Estimated by a model fitted to DFT

tetragonal ZnSnP2(100)/cubic SrO(100)
functional: ML-predicted r2SCAN+rVV10
work of interfacial separation: 0.31 J/m2

CuZn(110)/B-type pentoxide-structured Ta2O5(111)
functional: ML-predicted r2SCAN+rVV10
remark: this method failed a lab check: a work of adhesion's change between two substrates
work of separation (WoS): 0.66 J/m2

A15 Cr3Si(111)/β-Ta2N(0001)
functional: ML-predicted r2SCAN+rVV10
work of interfacial separation: 6.04 J/m2

P6222 NbSi2(10-10) on I4/mcm Mo5Si3(100)
functional: ML-predicted r2SCAN+rVV10
work of interfacial separation: 4.35 J/m2

Cmc21 Rb2Se3(010) on I41/a SrMoO4(001)
functional: ML-predicted r2SCAN+rVV10
work of interfacial separation: 0.46 J/m2

Bi(0001) on TaB(101) (CrB structure)
functional: ML-predicted r2SCAN+rVV10
remark: this method has passed no lab check, and failed one on pairs that react
work of separation (WoS): 1.51 J/m2

orthorhombic Y4C5(010)/tetragonal Nb3Si2(100)
functional: ML-predicted r2SCAN+rVV10
work of interfacial separation: 4.81 J/m2

Sr(001)/aluminium diboride-structured YB2(10−11)
functional: ML-predicted r2SCAN+rVV10
remark: this method has passed no lab check, and failed one on pairs that react
work of separation (WoS): 1.3 J/m2

cubic Nb3Ge(111)/L21 Co2MnAl(111)
functional: ML-predicted r2SCAN+rVV10
work of interfacial separation: 4.85 J/m2

tetragonal Ti4O5(100)/tetragonal SnF4(001)
functional: ML-predicted r2SCAN+rVV10
remark: this method failed a lab check: work of separation
work of interfacial separation: 2.91 J/m2

body-centered tetragonal In(101)/hexagonal Nb4AlC3(0001)
functional: ML-predicted r2SCAN+rVV10
work of interfacial separation: 3.14 J/m2

cubic SrTl(110)/fcc Pd(100)
functional: ML-predicted r2SCAN+rVV10
work of interfacial separation: 3.13 J/m2

P63/mmc NiSb(0001) on I4/mmm Ca4Bi2O(001)
functional: ML-predicted r2SCAN+rVV10
remark: this method failed a lab check: work of separation
work of interfacial separation: 1.5 J/m2

cubic GeTe(111)/rhombohedral NaRhO2(10-14)
functional: ML-predicted r2SCAN+rVV10
work of interfacial separation: 1.08 J/m2

I41/amd CaCrO4(101) on Fd-3m ZnAl2S4(110)
functional: ML-predicted r2SCAN+rVV10
work of interfacial separation: 0.59 J/m2

cubic CoSi(110)/cubic RbBr(110)
functional: ML-predicted r2SCAN+rVV10
remark: this method failed a lab check: work of separation
work of interfacial separation: 0.35 J/m2

fluorite-type PtIn2(111)/cubic LiZn(111)
functional: ML-predicted r2SCAN+rVV10
work of interfacial separation: 2.02 J/m2

monoclinic CuAl(11-2)/B2 YAg(110)
functional: ML-predicted r2SCAN+rVV10
work of interfacial separation: 2.6 J/m2

monoclinic Nb6C5(11-1)/cubic HfO2(111)
functional: ML-predicted r2SCAN+rVV10
remark: this method failed a lab check: work of separation
work of interfacial separation: 1.8 J/m2

cubic TiRu(111)/zinc-blende AlSb(110)
functional: ML-predicted r2SCAN+rVV10
remark: this method failed a lab check: work of separation
work of interfacial separation: 3.29 J/m2

cubic ZrN(100)/tetragonal Cu2HgSiTe4(001)
functional: ML-predicted r2SCAN+rVV10
remark: this method failed a lab check: work of separation
work of interfacial separation: 1.12 J/m2

CsCl-type NdZn(111)/rhombohedral NaErS2(0001)
functional: ML-predicted r2SCAN+rVV10
remark: this method failed a lab check: work of separation
work of interfacial separation: 1.33 J/m2

perovskite Ti3AlC(100)/cubic Yb(100)
functional: ML-predicted r2SCAN+rVV10
work of interfacial separation: 1.92 J/m2

hexagonal NbN(10-11)/rhombohedral Ni3S2(21-31)
functional: ML-predicted r2SCAN+rVV10
work of interfacial separation: 2.73 J/m2

orthorhombic ZrGe2(010)/CaCu5-type ThIr5(0001)
functional: ML-predicted r2SCAN+rVV10
work of interfacial separation: 4.58 J/m2

orthorhombic FeP2(101)/PbFCl-type LaSF(001)
functional: ML-predicted r2SCAN+rVV10
work of interfacial separation: 1.22 J/m2

hexagonal La(0001)/MAX-phase Ti2GaN(0001)
functional: ML-predicted r2SCAN+rVV10
work of interfacial separation: 2.79 J/m2

cubic Yb(111)/trigonal SiO2(01-11)
functional: ML-predicted r2SCAN+rVV10
remark: this method failed a lab check: work of separation
work of interfacial separation: 2.33 J/m2

cubic ScSb(100)/orthorhombic RuP2(101)
functional: ML-predicted r2SCAN+rVV10
remark: this method failed a lab check: work of separation
work of interfacial separation: 1.85 J/m2

WC-type MoP(10-10)/cubic LaNi2(100)
functional: ML-predicted r2SCAN+rVV10
work of interfacial separation: 3.36 J/m2

Fm-3m Au(100) on F-43m CdSe(100)
functional: ML-predicted r2SCAN+rVV10
remark: this method failed a lab check: work of separation
work of interfacial separation: 0.98 J/m2

P-6m2 MoC(10-10) on Ia-3 Dy2O3(110)
functional: ML-predicted r2SCAN+rVV10
remark: this method failed a lab check: work of separation
work of interfacial separation: 1.35 J/m2